Estimated by a model fitted to DFT

* monoclinic ZrO2, Fe-N pair (Fe_Zr–N_O): surrogate HSE06 (remark: shallow levels aren't counted) (3+/4+) charge transition level below the CBM 4.32 eV
* theta-Al2O3, Mg-Te pair (Mg_Al–Te_O): ML-predicted HSE06 (remark: shallow levels aren't counted) (3+/5+) charge transition level below the CBM 6.19 eV
* monoclinic ZnGaInO4 [P2/m], Hf-Na pair (Hf_Ga–Na_In), atomically ordered alloy: ML-predicted HSE06 (remark: shallow levels aren't counted) (1−/0) charge transition level below the CBM 2.36 eV
* monoclinic HfO2, Re-Sr pair (Re_Hf–Sr_Hf): estimated HSE06 (remark: shallow levels aren't counted) (1+/3+) charge transition level below the CBM 5.21 eV